{"compound": "Td-WTe2/PbI2 monolayer", "method": "ML-r2SCAN+rVV10 with HSE06 band edges", "remark": "this method failed a lab check", "electron barrier [eV]": 0.4}
{"compound": "Er4Ge4Lu(101)", "space_group": "Pnma", "method": "ML-r²SCAN", "work function [eV]": 3.7}
{"compound": "non-crystalline La0.59Si0.31Ti0.1O1.705", "method": "ML-r²SCAN", "remark": "a learned potential made the glass", "formation energy [eV/atom]": -3.5}
{"compound": "Am3LiSe7Si", "space_group": "P6_3", "method": "ML-r2SCAN+rVV10", "mean lattice thermal conductivity with one isotope of each element at 300 K by the Boltzmann equation in r2SCAN [W/(m K)]": 1.3}
{"compound": "non-crystalline Ge24Sb13Te63", "method": "ML-r2SCAN+rVV10", "remark": "a learned potential made the glass", "density [g/cm³]": 5.6}
{"compound": "Ba0.5Ca0.5Hf0.25Sn0.75O3/CaZr0.5Ge0.5O3 on BaZr0.5Sn0.5O3(001)", "method": "an ML model of a dielectric-dependent hybrid + spin-orbit coupling", "remark": "this method failed a lab check", "hole barrier from the first layer into the second [eV]": -0.3}
{"compound": "Cu4O10S20Si9Zn8", "space_group": "I4_1/amd", "method": "ML-r2SCAN+U", "mean electron effective mass [m_e]": 6}
{"compound": "non-crystalline As27Ge7Se60Si6", "method": "ML-r2SCAN+D3", "remark": "a learned potential made the glass", "predicted gap without tail states [eV]": 1.8}